Machine-learning estimates.

| Formula | Method | Remark | Electron barrier [eV] |
|---|---|---|---|
| BN(110) [F-43m] contacted by K(110) [Im-3m] | ML-r2SCAN+rVV10 with HSE06 band edges | this method failed a lab check | 1.34 |
| P6/mmm VB2(10-11) on P63mc ZnS(0001)A | ML-r2SCAN+rVV10 with HSE06 band edges | this method failed a lab check | 1.67 |
| P63/mmc Er(10-10) on P63/mmc MoSe2(0001) | ML-r2SCAN+rVV10 with HSE06 band edges | this method failed a lab check; 4f levels left out | 0.55 |
| AlN(10-10) [P6$_3$mc] contacted by FePt(001) [P4/mmm] | ML-r2SCAN+rVV10 with HSE06 band edges | this method failed a lab check | 2.92 |
| ZnO$_2$H$_2$(010) [P2$_1$2$_1$2$_1$] contacted by Zr$_3$O(0001) [R-3c] | ML-r2SCAN+rVV10 with HSE06 band edges | this method failed a lab check | 0.68 |
| Ca$_3$PN(110) [Pm-3m] contacted by Rh(111) [Fm-3m] | ML-r2SCAN+rVV10 with HSE06 band edges | this method failed a lab check | 1.69 |
| Ca$_4$Bi$_2$O(001) [I4/mmm] contacted by LaPd$_3$(111) [Pm-3m] | ML-r2SCAN+rVV10 with HSE06 band edges | this method failed a lab check | 0.61 |
| ZrSe$_3$(001) [P2$_1$/m] contacted by ZrW$_2$(110) [Fd-3m] | ML-r2SCAN+rVV10 with HSE06 band edges | this method failed a lab check | -0.06 |
| Fm-3m PaN(100) on Fddd BaAu2P4(011) | ML-r2SCAN+rVV10 with HSE06 band edges | this method failed a lab check | 0.38 |
| InSe(0001) [P6$_3$/mmc] contacted by Ti$_5$Se$_4$(110) [I4/m] | ML-r2SCAN+rVV10 with HSE06 band edges | this method failed a lab check | -0.36 |
| BeS(110) [F-43m] contacted by V(100) [Im-3m] | ML-r2SCAN+rVV10 with HSE06 band edges | this method failed a lab check | 1.23 |
| Mg$_2$NF(001) [I4$_1$/amd] contacted by YSi$_2$(103) [I4$_1$/amd], fit 2 | ML-r2SCAN+rVV10 with HSE06 band edges | this method failed a lab check | 1.59 |
| XeF$_3$(10-1) [P2$_1$/c] contacted by NbP(101) [I4$_1$md] | ML-r2SCAN+rVV10 with HSE06 band edges | this method failed a lab check | 1.56 |
| Pnma Ru4Si3(001) on Fm-3m ZrO2(111) | ML-r2SCAN+rVV10 with HSE06 band edges | this method failed a lab check | 1.36 |
| B$_4$C(010) [Cm] contacted by CuAu$_3$(100) [Pm-3m] | ML-r2SCAN+rVV10 with HSE06 band edges | this method failed a lab check | 2.44 |
| NaCl(100) [Fm-3m] contacted by Hf(0001) [P6$_3$/mmc], fit 2 | ML-r2SCAN+rVV10 with HSE06 band edges | this method failed a lab check | 1.46 |